A fitted model's guesses for known or invented materials (not simulated directly):

amorphous Sb13As7S80
functional: ML-r2SCAN+D3
remark: a learned potential made the glass
formation energy per atom (ΔE_f): -0.01 eV/atom

amorphous As15S51Sb10Se24
functional: ML-r2SCAN+D3
remark: a learned potential made the glass
formation energy per atom (ΔE_f): -0.01 eV/atom

amorphous As31Ge13Ga10Te40Se6
functional: ML-r2SCAN+D3
remark: a learned potential made the glass
formation energy per atom (ΔE_f): -0.01 eV/atom

amorphous Ge23Si3Se74
functional: ML-r2SCAN+D3
remark: a learned potential made the glass
formation energy per atom (ΔE_f): -0.15 eV/atom

amorphous As54Ge11S23Sb12
functional: ML-r2SCAN+D3
remark: a learned potential made the glass
formation energy per atom (ΔE_f): 0.01 eV/atom

amorphous Ga0.84Sc0.16O1.5
functional: ML-r²SCAN
remark: a learned potential made the glass
formation energy per atom (ΔE_f): -2.44 eV/atom

amorphous As24Te60Se16
functional: ML-r2SCAN+D3
remark: a learned potential made the glass
formation energy per atom (ΔE_f): 0.10 eV/atom

amorphous Ti64Ta20Sb16 oxide
functional: ML-r²SCAN
remark: a learned potential made the glass
formation energy per atom (ΔE_f): -2.62 eV/atom